Predictions of a model fitted to DFT for known or invented materials:

triclinic Ac1 Ca2 Er1 H4 P2 (space group P-1, #2)
functional: ML-r²SCAN
electronic dielectric constant: 8

MgCaSi2As4 (space group I-4)
functional: ML-r²SCAN
r2SCAN-calculated ε_inf: 9

orthorhombic B1 Na1 O4 Si1 (space group Pca21, #29)
functional: ML-HSE
electronic dielectric constant: 2.5

monoclinic Pb1 Se12 Sr3 Tl16 (space group C2/c, #15)
functional: ML-r2SCAN and r2SCAN+rVV10
electronic dielectric constant: 11

RbCaBr3 (space group Pnma)
functional: ML-HSE
electronic dielectric constant: 2.8

CaMg7Zn24O32 (space group P1)
functional: ML-HSE
electronic dielectric constant: 3.5

Sr2Y2Cu2O7 (space group Ima2)
functional: ML-r²SCAN
electronic dielectric constant: 5.3

rhombohedral Al1 F6 Rh1 (space group R-3, #148)
functional: ML-r2SCAN and HSE06
electronic dielectric constant: 2.5

tetragonal Ag1 Ga1 Si1 Te4 (space group I-4, #82)
functional: ML-r²SCAN
r2SCAN-calculated ε_inf: 9

monoclinic P1 S2 Sb1 Se1 (space group P21/c, #14)
functional: ML-r²SCAN
r2SCAN-calculated ε_inf: 7.4

monoclinic Ge1 Li3 O27 Sb9 Sr2 (space group P21/c, #14)
functional: ML-r²SCAN
r2SCAN-calculated ε_inf: 3.8

orthorhombic Ba1 Na1 P2 Ra1 (space group Pnnm, #58)
functional: ML-HSE
electronic dielectric constant: 7.2

orthorhombic Ba3 Cl2 O5 W1 (space group C222, #21)
functional: ML-HSE
electronic dielectric constant: 3.1

Te2S (space group P21)
functional: ML-r2SCAN and r2SCAN+rVV10
electronic dielectric constant: 15

rhombohedral Sc1 Te2 Tl1 (space group R-3m, #166)
functional: ML-HSE
electronic dielectric constant: 10

InSCl (space group R3m)
functional: ML-HSE06+D3
electronic dielectric constant: 4.5

monoclinic Al2 Ge1 Na2 Se6 (space group Cc, #9)
functional: ML-r²SCAN
electronic dielectric constant: 4.8

Ag2ZrSeS2 (space group C2/m)
functional: ML-r²SCAN
r2SCAN-calculated ε_inf: 9

ScAlSiO5 (space group C2)
functional: ML-HSE
electronic dielectric constant: 3.1

triclinic Ag3 La2 S6 Y1 (space group P1, #1)
functional: ML-r2SCAN and r2SCAN+rVV10
electronic dielectric constant: 6.9

triclinic Al6 K3 Nb2 O18 Ta1 (space group P-1, #2)
functional: ML-HSE06, on the structure from r2SCAN
HSE06 electronic dielectric constant: 2.7

orthorhombic Ba3 O7 Se2 (space group Fmmm, #69)
functional: ML-HSE
electronic dielectric constant: 3.3

monoclinic Al4 Hg5 K2 Se4 Te8 (space group P21/c, #14)
functional: ML-HSE
electronic dielectric constant: 6.8

BeAl4P4Se (space group Pmn21)
functional: ML-r²SCAN
electronic dielectric constant: 7.1